Estimates for ideal, clean interfaces

We ran ML-r2SCAN+rVV10 on Ti₅Se₄ (100) on ScNi₂ (100) and found that its work of separation is 1.53 J/m².
When I4/mmm Pt2Si(101) on Pm-3m LiTl(110) is calculated with ML-r2SCAN+rVV10, the work of separation is 2.3 J/m².
We ran ML-r2SCAN+rVV10 on c-BN (110) on GaF₃ (011̄2) and found that its work of separation is 0.8 J/m².
When MoGe₂ (001) on tetragonal HfO₂ (101) is calculated with ML-r2SCAN+rVV10 (remark: this method failed a lab check: work of separation), the work of separation is 1.77 J/m².
We ran ML-r2SCAN+rVV10 on VN (100) on MnO (100) (remark: this method failed a lab check: work of separation) and found that its work of separation is 1.37 J/m².
When HgCdO₂ (010) on CsCuO (110) is calculated with ML-r2SCAN+rVV10, the work of separation is 0.5 J/m².
When AgBr (110) on rhombohedral Al₂O₃ (0001) is calculated with ML-r2SCAN+rVV10, the work of separation is 0.94 J/m².
When Pt₂Ge (112̄1) on Zr₃Al₃C₅ (0001) is calculated with ML-r2SCAN+rVV10, the work of separation is 3.35 J/m².
We ran ML-r2SCAN+rVV10 on VB₂ (101̄1) on ZrAl₃ (001) and found that its work of separation is 3.25 J/m².
When Pbcn V2C(110) on I4/mmm Ba2ZrS4(001) is calculated with ML-r2SCAN+rVV10 (remark: this method failed a lab check: work of separation), the work of separation is 1.8 J/m².
When V₃B₄ (112) on Nb (111) is calculated with ML-r2SCAN+rVV10, the work of separation is 4.47 J/m².
When Fm-3m YSe(100) on P63/mmc MoS2(0001) is calculated with ML-r2SCAN+rVV10 (remark: this method failed a lab check: work of separation), the work of separation is 0.9 J/m².